These notes report only estimates from a machine-learned model of what the named methods would give, not calculations or measurements. Some random noise has been added.

Entry for Ag(111) on LaAlO₃(101̄4) with a sheet density of 4.9e14 O atoms per cm² between them (remark: not checked against measurements): ML-r2SCAN work of separation (relaxed separated slabs minus the joined interface, per unit area, with the impurity on its preferred side) = 1.48 J/m².
For the interfacial work of separation (both surfaces relaxed, impurity retained by the one that binds it more strongly) of Ni(001) on LiGaO₂(010) with H at 11.2 atoms per nm² trapped beneath the film (remark: this method failed a lab check: a work of adhesion's change between two substrates), ML-r2SCAN+rVV10 yields 1.56 J/m².
This section concerns baddeleyite-structured HfO₂(001) covered first with S impurities at 3.8e14 cm⁻² and then with Sn(100) (remark: not checked against measurements), whose relaxed film-substrate work of separation in ML-r2SCAN is 0.43 J/m².
Modelling Cr(110) bonded to Ni₂Si(100) with 3.9 P atoms per square nanometre in between (remark: this method has passed no lab check, and failed one on pairs that react) with ML-r2SCAN+rVV10, one finds that the relaxed work of separation is 3.1 J/m².
The relaxed work of adhesion obtained with ML-r2SCAN+rVV10 for the Bi(0001)/YOF(0001) interface after the addition of 4.5e14 H atoms per square centimetre (remark: this method failed a lab check: a work of adhesion's change between two substrates) is 0.4 J/m².
Our ML-r2SCAN estimate of the relaxed separation energy per unit area for the Sn(100)/ε-TaN-structured TaN(112̄0) stack with an amount of B equivalent to 0.58 ML between the layers (remark: not checked against measurements) is 1.32 J/m².
The ML-r2SCAN+rVV10 number for the relaxed work of separation of Ag(111) on RuO₂(101) with 3.1e14 atoms/cm² of Cl between them (remark: this method has passed no lab check, and failed one on pairs that react) is 0.8 J/m².
The ML-r2SCAN+rVV10 prediction for the interfacial work of separation (both surfaces relaxed, impurity retained by the one that binds it more strongly) of the Ni(001)-on-SrF₂(111) interface carrying 4.2e14 atoms/cm² of S (remark: this method failed a lab check: a work of adhesion's change between two substrates) is 0.15 J/m².
Within the ML-r2SCAN approximation, the separation energy per unit area (after relaxation, impurity kept on the side that minimizes the energy) for the Ta(110)-on-Al-terminated Ti₂AlN(0001) interface carrying C at an areal density of 10.5 nm^-2 (remark: not checked against measurements) takes the value 2.6 J/m².
For Sn(100) on tetragonal zirconia-structured ZrO₂(001) with B at a dose of 5.6e14 cm^-2 between them (remark: not checked against measurements), the ML-r2SCAN relaxed work of separation is 0.17 J/m².
For the film-substrate work of separation (including relaxation, with the impurity remaining on the surface where it is more stable) for the TiN(001)/Y₂O₃(110) junction incorporating 8.8 atoms of Cl per square nanometre (remark: this method failed a lab check: a work of adhesion's change between two substrates), the ML-r2SCAN+rVV10 value is about 0.8 J/m².
When Pt(111) on baddeleyite-structured HfO₂(001) with N impurities at 7.6e14 cm⁻² where the two meet (remark: this method failed a lab check: a work of adhesion's change between two substrates) is treated with ML-r2SCAN+rVV10, the interfacial work of separation (both surfaces relaxed, impurity retained by the one that binds it more strongly) is 0.3 J/m².
Within ML-r2SCAN, the interfacial work of separation (both surfaces relaxed, impurity retained by the one that binds it more strongly) for the Rh(111)/CoSi(001) interface with Cl at a coverage of 0.20 ML (remark: not checked against measurements) comes to 0.95 J/m².
The relaxed film-substrate work of separation for Ca(001) in contact with ScB₂(101̄1) across an interface containing 1.2e15 atoms/cm² of O (remark: this method has passed no lab check, and failed one on pairs that react), according to ML-r2SCAN+rVV10, is about 0.9 J/m².
Evaluating the relaxed work of separation (cost per unit area of detaching the film, with the impurity on the more favourable face) for the Rh(111)/La₂SiO₅(100) interface with 9.5 atoms/nm² of Si (remark: not checked against measurements) with ML-r2SCAN gives about 1.0 J/m².
The short answer is that the ML-r2SCAN+rVV10 work of separation (relaxed, with the impurity staying on whichever surface gives the lower energy) for Pt(001) on O-terminated PdCoO₂(0001) with 1.3e15 S atoms per square centimetre between them (remark: this method has passed no lab check, and failed one on pairs that react) is 0.5 J/m².
